Formula; Space group; Case; Method; Remark; Result
In0.375Al0.4375Ga0.1875N/Ga0.9375Al0.0625N heterostructure, pseudomorphic on In0.0625Al0.9375N(0001); -; -; ML-HSE06 with spin–orbit coupling; this method failed a lab check; valence band step from the second layer to the first layer 0.28 eV
amorphous SiO2–HfO2 dielectric stack incorporating a layer of V–Ra–O with cation fractions of 75% V and 25% Ra; -; -; ML-DFT-r2SCAN; "a learned potential made the glass; this method failed a lab check; the HfO2 is largely crystalline"; threshold voltage shift -0.601 V
Zn2(TeO3)Cl2; Pccn; Zn migration by the vacancy mechanism, charge: 2, path: the easiest; ML-r2SCAN+rVV10 on a learned potential's paths; -; migration energy 0.71 eV
(011) LuScTeS2 surface; Fddd, #70; from the bulk band edges; ML-DFT-HSE06; -; ionisation energy 5.77 eV